Estimates for ideal, clean interfaces

## I4/m Nb5Se4(110) on P63/mmc SrAgP(10-10)
ML-r2SCAN+rVV10 results
remark: this method failed a lab check: work of separation
work of interfacial separation: 0.58 J m⁻²

## C15 YRh2(100)/antiperovskite K3AuO(100)
ML-r2SCAN+rVV10 results
remark: this method failed a lab check: work of separation
work of interfacial separation: 1.05 J m⁻²

## P63/mmc PtSn(10-11) on Fm-3m Au(100)
ML-r2SCAN+rVV10 results
work of interfacial separation: 2.33 J m⁻²

## tetragonal PdS(101)/cubic CdTe(110)
ML-r2SCAN+rVV10 results
work of interfacial separation: 1.07 J m⁻²

## L12 NbRh3(111)/fcc Cu(111)
ML-r2SCAN+rVV10 results
work of interfacial separation: 3.95 J m⁻²

## tetragonal FePt(100)/tetragonal YSi2(103)
ML-r2SCAN+rVV10 results
work of interfacial separation: 3.5 J m⁻²

## cubic ScPt3(100)/tetragonal BaWO4(001)
ML-r2SCAN+rVV10 results
remark: this method failed a lab check: work of separation
work of interfacial separation: 1.36 J m⁻²

## I4/mmm Pt2Si(100) on F-43m GaAs(100)
ML-r2SCAN+rVV10 results
remark: this method failed a lab check: work of separation
work of interfacial separation: 1.7 J m⁻²